These calculated values have been blurred a little, so none is exact

approximate HSE06 run on HfO2 in Pca21, Ti_Hf substitutional defect in the first coordination shell of the Zr-on-Hf substitution finished: energy lowering upon pairing, Ti_Hf(0) + Zr_Hf(0) → Ti_Hf–Zr_Hf(0) = 0.3 eV
approximate HSE06 run on diamond cubic Si in Fd-3m, Au_Si-Fe_i pair finished: binding energy for all-neutral constituents = 1.08 eV
approximate HSE06 run on CaF2 in Fm-3m, Y atom occupying a Ca site next to a vacant Ca site (remark: the host may rearrange around Y_Ca–v_Ca(+1); the host may rearrange around v_Ca(0)) finished: binding energy for Y_Ca(+1) + v_Ca(0) → Y_Ca–v_Ca(+1) = 0.56 eV
approximate HSE06 run on bixbyite In2O3, vacant O site with one N atom in place of a host O atom as its nearest neighbour (remark: the host may rearrange around N_O–v_O(+4)) finished: pair binding energy at total charge +4 = -0.52 eV
approximate HSE06 run on 4H-SiC in P63mc, F on C's site next to Ge on Si's site finished: pair binding energy for a Fermi level at the valence band's top = 0.25 eV
approximate HSE06 run on monoclinic ZrO2, vacancy on the O sublattice immediately neighbouring a vacant O site finished: fixed-charge binding energy (q = -1) = 0.49 eV
approximate HSE06 run on InGaZnO4 in P2/m, nearest-neighbor pair of W in place of one In atom and Sn replacing an In atom, an ordered alloy finished: binding energy for all-neutral constituents = -0.53 eV
approximate HSE06 run on wurtzite ZnO, single Zn vacancy paired with S substituting for O at nearest-neighbour distance (remark: S_O–v_Zn can rearrange into a lower defect) finished: fixed-charge binding energy for S_O(0) + v_Zn(-2) → S_O–v_Zn(-2) = 0.73 eV
approximate HSE06 run on hexagonal La2O3 in P-3m1, vacant O site immediately neighbouring Al substituting for La finished: binding energy (positive if they attract) (Al_La(-1) + v_O(0) → Al_La–v_O(-1)) = 0.52 eV
approximate HSE06 run on wurtzite GaN in P63mc, Li on the Ga sublattice adjacent to Mg occupying one Ga site finished: complex binding energy, Li_Ga(-1) + Mg_Ga(-1) → Li_Ga–Mg_Ga(-2) = -0.27 eV
approximate HSE06 run on zinc-blende GaAs in F-43m, Zn at a site normally held by Ga with O substituting for As as its nearest neighbour (remark: the host may rearrange around O_As(-1)) finished: equilibrium binding energy at the conduction band's bottom = -0.31 eV
approximate HSE06 run on sapphire (Al2O3), N on O's site next to Zr on Al's site finished: pair binding energy at total charge -1 = -0.16 eV
approximate HSE06 run on monoclinic Ga2O3, Be on the Ga site paired with Fe at a Ga site finished: binding energy (positive if they attract) (Be_Ga(0) + Fe_Ga(+1) → Be_Ga–Fe_Ga(+1)) = 0.15 eV
approximate HSE06 run on α-quartz SiO2 in P3221, single B atom replacing Si as a nearest neighbour of substitutional Ga on the Si site finished: defect-pair binding energy for B_Si(-1) + Ga_Si(-1) → B_Si–Ga_Si(-2) = -0.85 eV
approximate HSE06 run on 2H-WSe2 in P63/mmc, vacancy on the W site beside an O_Se substitution finished: binding energy (positive if they attract) (O_Se(0) + v_W(-3) → O_Se–v_W(-3)) = 1.15 eV
approximate HSE06 run on germanium, Al on Ge's site next to Ga on Ge's site (remark: Al_Ge–Ga_Ge(0) may not be converged) finished: binding energy, neutral complex from neutral partners = -0.22 eV